crystal; symmetry; method; result
Ga₃AuMg₄; P4/mmm, tetragonal; ML-r2SCAN meta-GGA; permittivity at 633 nm (ε2) 6.6
RbSc₃Ge₂Pd₂Au₄; Cm, monoclinic; ML-r2SCAN meta-GGA; lowest plasma frequency 1.37 eV
PdCrZr₂; Fm3̄m, cubic; ML-r2SCAN meta-GGA; Young's modulus 117 GPa
InMn₂Cs₂P₃; Cc, monoclinic; ML-r2SCAN meta-GGA; electron mass (along c) 1.35 m_e